Machine-learning estimates for materials that may not exist:

At the ML-DFT (r2SCAN) level, SrTcH9 (P63/m) shows a hole effective mass mh* of 1.58 m₀.

At the ML-DFT (r2SCAN) level, Al3Ir2 (P4/mbm) shows an unscreened plasma frequency ωp from the r²SCAN functional of 4.82 eV.

According to ML-DFT (r2SCAN), RhSb on AlGaAs2(001) has an interface energy per unit area of 0.87 J m⁻².

At the ML-r2SCAN with HSE06's shift level, amorphous Ta₀.₆₄Ti₀.₂₇Pb₀.₀₉Ox (remark: a learned potential made the glass; this method failed a lab check) shows a predicted Tauc-plot optical bandgap of 4.26 eV.